Estimates, from a fitted model

For each compound: ML-estimated T_m [K]; ML-estimated Debye temperature Θ_D [kelvin]; ML-estimated tensile modulus [GPa]
Na10Al6Sn3 | 836 273 36.9
MnPb2 | 750 150 54
Mg3Zn | 818 363 64
Mn3P2IBr9 | 634 136 20.0
BiNa3S3 | 987 229 37.5
CaSn2Cl6 | 599 189 27.5
beryllium arsenide (Be3As2) | 1766 495 130
Au3Bi2Al2 | 819 150 57
SmRb3Br6 | 1002 125 16.0
I4/mmm LuTi4Al8 | 1735 524 185
Hf5Si3 | 2824 354 238
In1.5CdGa0.5S4 | 1317 252 68
LiC2N3 | 641 460 48.0
hexagonal F2 (P6_3/mmc) | 76.5 156 8.7
Al3Sn | 748 299 65
TbS3 | 1419 270 77
Ni2CeGe | 1517 250 92
Rh3Bi2SO | 1244 206 95
rhodium monophosphide (RhP) | 1508 415 219
Mn8Ta4CsClO21 | 1730 390 142
iridium monosulfide (IrS) | 1736 279 183
B2Ag | 1545 531 230
BaFe | 938 133 19.9
Rb2HfCI10 | 602 94.5 11.4
Zn4Nd | 1211 298 101
Rh8Pr26I9 | 1230 155 45.4
Tb3Rb9I20Cl2 | 858 109 14.4
Ti4La10Sr3O26 | 2378 420 171
hexagonal Ga2N (P6/mmm) | 1133 390 144
GaSr | 1105 232 46.3
KSeBO | 722 199 22.4
GaLiBa2S4 | 1592 269 62